Sc6Mn4V4Co9 (P4/mmm) / ML-r²SCAN / elastic constant (C11) 208 GPa
U2Al2Ge2C (I4/mmm) / ML-r²SCAN / elastic constant (C11) 195 GPa
SrCa3Ge2 (Pmc21) / ML-r²SCAN / elastic constant (C11) 70 GPa
Ba2ScInTe5 (Cmc21) / ML-r2SCAN+rVV10 / elastic constant (C11) 69 GPa
Ba3Mg4Ga4 (Immm) / ML-r²SCAN / elastic constant (C11) 58 GPa
LaNi4As3P (Pm) / ML-r²SCAN / elastic constant (C11) 198 GPa
Li4In4TePt3S4 (Pc) / ML-r2SCAN+rVV10 / elastic constant (C11) 105 GPa
AlPdSi (Pnma) / ML-r²SCAN / elastic constant (C11) 187 GPa
SrPt2Zn5 (Immm) / ML-r²SCAN / elastic constant (C11) 101 GPa
TiCoIrIn (P4/mbm) / ML-r²SCAN / elastic constant (C11) 278 GPa
MgNb2Ru3 (P4/mmm) / ML-r²SCAN / elastic constant (C11) 348 GPa
Ba12Tl4CNO2 (Pmma) / ML-r²SCAN / elastic constant (C11) 51 GPa
Mg2LaVO7 (Cm) / ML-r2SCAN+U and HSE06 / elastic constant (C11) 167 GPa
Ba13GaCuPdAu3 (I4/mmm) / ML-r²SCAN / elastic constant (C11) 29 GPa
H20N9Cl3O10 (P4_2mc) / ML-r2SCAN+rVV10 / elastic constant (C11) 33 GPa
PtZr4Au (Cc) / ML-r²SCAN / elastic constant (C11) 192 GPa
TiAgZn (Imma) / ML-r²SCAN / elastic constant (C11) 192 GPa
Y6Mn3CuNi20Rh15 (Immm) / ML-r²SCAN / elastic constant (C11) 266 GPa
Na3HSe2O8 (C2/c) / ML-r²SCAN / elastic constant (C11) 63 GPa
Sr4AlZnGa2Ag3 (P3m1) / ML-r²SCAN / elastic constant (C11) 68 GPa
Y28Al7Cd21B2Ru5 (R-3m) / ML-r²SCAN / elastic constant (C11) 115 GPa
In11As3O24 (P1) / ML-r²SCAN / elastic constant (C11) 271 GPa
Ca12PtV7O32 (P1) / ML-r²SCAN / elastic constant (C11) 137 GPa
Zr6Al7 (R-3m) / ML-r²SCAN / elastic constant (C11) 239 GPa
Sr3Si2P4 (C2/c) / ML-r2SCAN+rVV10 / elastic constant (C11) 106 GPa
Ce4PuS10 (I4/m) / ML-r²SCAN / elastic constant (C11) 126 GPa
CaSc2GeN4 (Cmcm) / ML-r²SCAN / elastic constant (C11) 355 GPa
NaYCoTeO6 (P2_1) / ML-r2SCAN+U / elastic constant (C11) 236 GPa
RhPt6Zn (P4/mmm) / ML-r²SCAN / elastic constant (C11) 329 GPa
MoZn2 (Cmcm) / ML-r²SCAN / elastic constant (C11) 275 GPa
Rb2GeSi3O9 (P6_3/m) / ML-r²SCAN / elastic constant (C11) 172 GPa
CaTa2Rh3 (P4/mmm) / ML-r²SCAN / elastic constant (C11) 227 GPa